Output of a DFT surrogate for possibly hypothetical materials (not simulated directly):

compound & functional & remark & gravimetric density [g cm⁻³] \\
\hline
amorphous Sr43Zr35Co22 oxynitride with 43% N & ML-r²SCAN+rVV10 & a learned potential made the glass & 4.91 \\
amorphous Hf$_{0.67}$Sc$_{0.19}$Lu$_{0.14}$O$_{1.835}$ & ML-r²SCAN+rVV10 & a learned potential made the glass & 8.55 \\
amorphous silicon germanium oxynitride (Ge/(Si+Ge) = 0.11, N/(N+O) = 0.44) & ML-r²SCAN+rVV10 & a learned potential made the glass & 2.87 \\
amorphous Si$_{0.67}$Al$_{0.18}$B$_{0.15}$O$_{1.835}$ & ML-r²SCAN+rVV10 & a learned potential made the glass & 2.22 \\